At the ML-r2SCAN with HSE06 band edges level, the point defect Al_{Sn} in Cu6Mg3Sn3Se4S8 in Cm, No. 8 (in the growth environment that most promotes this defect) (remark: further charges may be stable) shows an E_f(q = -1, E_F = E_VBM) of 1.03 eV.
According to ML-r2SCAN with HSE06 band edges, the point defect N_{Si} in NaSi in C2/c, No. 15 (in the growth environment that most promotes this defect) (remark: further charges may be stable) has an E_f(q = -1, E_F = E_VBM) of 3.87 eV.
At the ML-r2SCAN with HSE06 band edges level, the point defect Vac_{P} in ThBPO3N2 in P21/c, No. 14 (in the growth environment that most promotes this defect) (remark: further charges may be stable) shows an E_f(q = -1, E_F = E_VBM) of 9.81 eV.
According to ML-r2SCAN with HSE06 band edges, the point defect In_{Cu} in LiCuO in I4/mmm, No. 139 (in the growth environment that most promotes this defect) (remark: further charges may be stable) has an E_f(q = -1, E_F = E_VBM) of 5.01 eV.
At the ML-r2SCAN with HSE06 band edges level, P on Se's site in BiRhSe in P213 (in the growth that favours it most) (remark: further charges may be stable) shows an E_f(q = -1, E_F = E_VBM) of 1.33 eV.
At the ML-r2SCAN with HSE06 band edges level, the point defect O_{i} in ZnPdO3 in R-3, No. 148 (in the growth environment that most promotes this defect) (remark: further charges may be stable) shows an E_f(q = -1, E_F = E_VBM) of 5.76 eV.
At the ML-r2SCAN with HSE06 band edges level, Sb on Ge's site in CuAlGeS4 in I-4 (in the growth that favours it most) (remark: further charges may be stable) shows an E_f(q = -1, E_F = E_VBM) of 2.93 eV.
At the ML-r2SCAN with HSE06 band edges level, the point defect Li_{Sr} in double perovskite Sr2MgWO6 in I4/m, No. 87 (in the growth environment that most promotes this defect) (remark: further charges may be stable) shows an E_f(q = -1, E_F = E_VBM) of 3.22 eV.
At the ML-r2SCAN+rVV10 with HSE06 band edges level, the point defect Ho_{Zn} in MgZn2Te3 in Cc, No. 9 (in the growth environment that most promotes this defect) (remark: further charges may be stable) shows an E_f(q = -1, E_F = E_VBM) of 4.49 eV.
At the ML-r2SCAN+rVV10 with HSE06 band edges level, Li on Cd's site in Cd5TeS4 in I-4m2 (in the growth that favours it most) (remark: further charges may be stable) shows an E_f(q = -1, E_F = E_VBM) of 1.02 eV.
At the ML-r2SCAN with HSE06 band edges level, the point defect H_{i} in Ba2SrO3 in Immm, No. 71 (in the growth environment that most promotes this defect) (remark: further charges may be stable) shows an E_f(q = -1, E_F = E_VBM) of 4.28 eV.
At the ML-r2SCAN+rVV10 with HSE06 band edges level, the point defect N_{Te} in Sb2Te2O in R-3m, No. 166 (in the growth environment that most promotes this defect) (remark: further charges may be stable) shows an E_f(q = -1, E_F = E_VBM) of 2.81 eV.
At the ML-r2SCAN with HSE06 band edges level, Li on Ta's site in LiTa3O8 in C2/c (in the growth that favours it most) (remark: further charges may be stable) shows an E_f(q = -1, E_F = E_VBM) of 7.41 eV.
At the ML-r2SCAN with HSE06 band edges level, the point defect Hg_{Se} in HgAlSe2 in Pna21, No. 33 (in the growth environment that most promotes this defect) (remark: further charges may be stable) shows an E_f(q = -1, E_F = E_VBM) of 3.72 eV.
At the ML-r2SCAN with HSE06 band edges level, the point defect H_{i} in HgPbP14 in Pnma, No. 62 (in the growth environment that most promotes this defect) (remark: further charges may be stable) shows an E_f(q = -1, E_F = E_VBM) of 2.87 eV.
At the ML-r2SCAN+rVV10 with HSE06 band edges level, the point defect Cl_{S} in Sc2S3 in Fddd, No. 70 (in the growth environment that most promotes this defect) (remark: further charges may be stable) shows an E_f(q = -1, E_F = E_VBM) of 3.51 eV.
According to ML-r2SCAN+rVV10 with HSE06 band edges, the point defect In_{Se} in ordered CdTe0.5Se0.5 in P-4m2, No. 115 (in the growth environment that most promotes this defect) (remark: further charges may be stable) has an E_f(q = -1, E_F = E_VBM) of 3.05 eV.
According to ML-r2SCAN+rVV10 with HSE06 band edges, Cu vacancy in CuAl3As2F2 in P-4m2 (in the growth that favours it most) (remark: further charges may be stable) has an E_f(q = -1, E_F = E_VBM) of 0.84 eV.
According to ML-r2SCAN+rVV10 with HSE06 band edges, vanadium on the Cr site in Al6CrO12 in R-3, No. 148 (in the growth environment that most promotes this defect) (remark: further charges may be stable) has an E_f(q = -1, E_F = E_VBM) of 3.02 eV.
According to ML-r2SCAN+rVV10 with HSE06 band edges, the point defect F_{Se} in KCu2NbSe4 in Ama2, No. 40 (in the growth environment that most promotes this defect) (remark: further charges may be stable) has an E_f(q = -1, E_F = E_VBM) of 3.92 eV.
According to ML-r2SCAN+rVV10 with HSE06 band edges, the point defect Vac_{Mg} in AgMg2InTe4 in I-42m, No. 121 (in the growth environment that most promotes this defect) (remark: further charges may be stable) has an E_f(q = -1, E_F = E_VBM) of 2.26 eV.
According to ML-r2SCAN with HSE06 band edges, the point defect Hf_{Ge} in TiGeO4 in I41md, No. 109 (in the growth environment that most promotes this defect) (remark: further charges may be stable) has an E_f(q = -1, E_F = E_VBM) of 4.21 eV.
At the ML-r2SCAN+rVV10 with HSE06 band edges level, the point defect Vac_{Se} in AgHg2AlSe4 in I-42m, No. 121 (in the growth environment that most promotes this defect) (remark: further charges may be stable) shows an E_f(q = -1, E_F = E_VBM) of 2.57 eV.
At the ML-r2SCAN with HSE06 band edges level, interstitial O in NScO3 in Pnma (in the growth that favours it most) (remark: further charges may be stable) shows an E_f(q = -1, E_F = E_VBM) of 5.62 eV.
At the ML-r2SCAN+rVV10 with HSE06 band edges level, Br on Te's site in Cd3BeTe4 in I-42m (in the growth that favours it most) (remark: further charges may be stable) shows an E_f(q = -1, E_F = E_VBM) of 3.22 eV.
At the ML-r2SCAN with HSE06 band edges level, Nb on Si's site in Al4SiO8 in C2/m (in the growth that favours it most) (remark: further charges may be stable) shows an E_f(q = -1, E_F = E_VBM) of 7.10 eV.
According to ML-r2SCAN with HSE06 band edges, the point defect Fe_{Mg} in MgSe in Fm-3m, No. 225 (in the growth environment that most promotes this defect) (remark: further charges may be stable) has an E_f(q = -1, E_F = E_VBM) of 3.20 eV.
According to ML-r2SCAN+rVV10 with HSE06 band edges, the point defect Al_{Sn} in AgCuZnSnTe4 in I-4, No. 82 (in the growth environment that most promotes this defect) (remark: further charges may be stable) has an E_f(q = -1, E_F = E_VBM) of 0.34 eV.
At the ML-r2SCAN+rVV10 with HSE06 band edges level, the point defect Ga_{Ge} in Ba2GeSe4 in Ama2, No. 40 (in the growth environment that most promotes this defect) (remark: further charges may be stable) shows an E_f(q = -1, E_F = E_VBM) of 1.59 eV.
According to ML-r2SCAN+rVV10 with HSE06 band edges, Cu on Be's site in BeCd4Te5 in I-4m2 (in the growth that favours it most) (remark: further charges may be stable) has an E_f(q = -1, E_F = E_VBM) of 0.92 eV.
At the ML-r2SCAN with HSE06 band edges level, the point defect H_{i} in foordite SnNb2O6 (in the growth environment that most promotes this defect) (remark: further charges may be stable) shows an E_f(q = -1, E_F = E_VBM) of 3.81 eV.